Estimates, from a fitted model

For each compound: ML-estimated thermal conductivity κ [W/(m K)]; ML-estimated volume modulus [GPa]; ML-estimated formation enthalpy [eV/atom]; ML-estimated melting point [kelvin]
Ba5Al4Bi5 (space group P4nc, #104) = 1.06 32.9 -0.69 1200
CsZnF3 = 2.01 43.3 -2.9 990
Ca0.4Mg0.6GeN2Yb0.02O0.03 = 8.4 138 -0.8 1800
Eu3SbO7 = 2.50 151 -3.0 2100
Zr1.12Ir0.98Mn0.027Sb0.873 = 7.5 158 -1.0 2100
Pr2Zr1.3Ti0.7O7 = 1.46 164 -3.7 2200
TbOBiSe2 = 1.44 67 -1.8 1500
Na3Ta0.96Nb0.04F8 = 1.60 38.6 -3.3 840
KGd4LuTe2O14 = 1.75 147 -2.9 2000
Y2Te3 (space group Fddd, #70) = 1.77 36.7 -1.6 1800
HfGePd = 4.61 167 -0.9 1900
Hg0.1Mn0.9Te = 1.42 35.9 -0.50 1200
H4MgO6S = 1.86 39.7 -1.7 680
Zn3Si2Te6 = 2.13 31.6 -0.36 990
Co5O12Tb3 = 6.0 193 -2.3 2000
MgTiS3 = 1.89 68 -1.5 1400